Q: What does ML-r2SCAN with HSE06 band edges give for the Zr$_{6}$FeAl$_{2}$/BP(001) metal-semiconductor junction (remark: this method failed a lab check)?
A: The electron barrier is 0.88 eV.

Task: estimate the ML-r²SCAN result for amorphous Si$_{0.8}$Al$_{0.2}$O$_{x}$N$_{y}$ (N/(N+O) = 0.4) (remark: a learned potential made the glass).
Answer: predicted gap with tail states 3.71 eV